Formula & Theory & Remark & Conduction band offset ΔEc (positive if lower in In0.4375Ga0.5625As) [eV] \\
\hline
In0.4375Ga0.5625As–In0.875Ga0.125As0.5P0.5 heterointerface, strained to InP (110) & ML-HSE06 with spin–orbit coupling & this method failed a lab check & 0.12 \\